# Machine-learning estimates

[ML-HSE06] ZnYPO (R-3m, no. 166), chromium replacing yttrium (remark: further charges may be stable): (0/-) level relative to the valence band maximum = 0.4 eV
[ML-r²SCAN+rVV10] Sn(100) on top of Sc2Si2O7(111) (remark: this method failed a lab check): work of interfacial separation per unit area = 0.4 J/m^2